Estimates, from a fitted model

Each compound, then its ML-estimated bulk modulus [GPa]
Ag$_{3}$ScF$_{6}$ is 58
BaMn7O12 is 162
BaNi$_{2}$As$_{1.93}$P$_{0.07}$ is 65
YCo$_{3}$Mo$_{3}$ is 187
Ni2B3 is 244
Ba$_{0.42}$Ni$_{4}$Sb$_{5.2}$Sn$_{6.8}$ is 85
MnAl$_{9}$Fe$_{2}$Ag is 112
Zr$_{4}$O is 128
Li$_{3}$ScO$_{3}$ is 100
AgGe$_{2}$P$_{3}$ is 80
F$_{4}$Se (space group C2/c) is 11.2
HfSb is 103
Zr$_{0.7}$Ti$_{2.3}$Sb is 106
Lu$_{6}$TaSi$_{4}$ is 95
TiTa$_{0.7}$Nb$_{0.3}$AlC is 178
TiPbF$_{6}$ is 47.1